trigonal PtSe2(0001)/hexagonal NaO(0001) interface by ML-r2SCAN+rVV10 with HSE06 band edges (remark: this method failed a lab check) => n-type Schottky barrier height 3.00 eV
LiMg3As4Cl3O12 in R3m by ML-r2SCAN+rVV10 => hole effective mass mp* 8.9 m_e